A fitted model's guesses (not simulated directly):

compound, space group, case, theory, remark, result
Cu2AlBTe4, I-4, "Sc replacing Cu, under the most favorable growth conditions for the defect", ML-r²SCAN with HSE06 band edges, further charges may be stable, formation energy at the VBM for charge state +2 2.27 eV
NiAgO4, P21/c, -, ML-r²SCAN, -, DOS(E_F) 0.301 per eV per atom
Ga3AsP2O12, I41, -, ML-r²SCAN, -, ρ_calc 4.17 g/cc
Sc2SrAl, Pmma, -, ML-r²SCAN, -, interband ε_2 at 0.5 eV 40.9
Mn2AuYTe2O12, P-1, -, ML-r²SCAN+U, -, energy gain of the FM state over the most stable alternative spin configuration -5 meV per magnetic atom
ordered Te2.5Se2.5As2P2, C2, -, ML-r²SCAN+D4, -, magnetic moment 0.000 Bohr magnetons per atom
BaTi7RhN6, P-3, -, ML-r²SCAN, -, Debye temperature 597 K
ScAu8Ga2, C2/m, -, ML-r²SCAN, -, figure of merit ρ_0λ 19.4 ×10⁻¹⁶ Ω m²
Na2Ca(CO3)2, R-3, -, ML-r²SCAN+rVV10 shifted to the HSE06 gap, -, refractive index at a wavelength of 589 nm 1.58
BaLaAlTiO6, Pmmm, -, ML-HSE, -, estimated minimum direct band gap with spin-orbit coupling 3.93 eV
Ba2SrV2O8, P-3, -, ML-HSE, -, estimated smallest direct gap 5.68 eV
MgS3, P21212, 300 K, ML-r²SCAN+rVV10, -, median MFP of heat-carrying phonons 13.0 nm
Mg3RuZn, Cmcm, -, ML-r²SCAN, -, stiffness coefficient c12 55 GPa
Zn6Ga5Si, Immm, -, ML-r²SCAN, -, unscreened Drude ħω_p 9.55 eV
Sc3CuC2, P63/mmc, -, ML-r²SCAN, -, interband ε_2 at 5 eV 5.44
Be2SnGeP4O16, C2/m, -, ML-r²SCAN, -, valence band DOS mass 6.2 mₑ
Sr16Mg6Al5Zn9, Pnnm, -, ML-r²SCAN, -, stiffness coefficient c66 20.2 GPa
Ba4Ge3O10, P2/c, -, ML-r²SCAN+SOC, -, linear spin-splitting coefficient of the conduction band 0.0000 eV Å
Sb (0001) on IrSi (010) (MnP structure), -, -, ML-r²SCAN+rVV10, this method failed a lab check, work of adhesion W_ad (at most 2γ_metal) 0.60 J m⁻²
Mg2Sn3O8, P63mc, -, ML-r²SCAN, -, ΣI_IR 7912 km/mol
LiLaO2, P21/c, -, ML-r²SCAN, -, vibrational contribution to the free energy at 50 K 56.7 meV atom⁻¹
BaRu3Pt3C, P2221, -, ML-r²SCAN, -, stiffness coefficient c44 63.4 GPa
LaSc3Te3S, Pmmm, -, ML-r²SCAN+rVV10, -, λ at the reflectance dip 524 nm
SrZnPd2, P21/m, -, ML-r²SCAN, -, λ at the reflectance dip 470 nm